Rough figures, taken from calculations and perturbed at random

According to approximate HSE06, a nearest-neighbor pair of Ti at a Hf site and Ba in place of one Hf atom in monoclinic HfO2 (remark: the host may rearrange around Ba_Hf–Ti_Hf(0); the host may rearrange around Ba_Hf(0)) has a reaction energy gain for Ba_Hf(0) + Ti_Hf(0) → Ba_Hf–Ti_Hf(0) of 0.92 eV.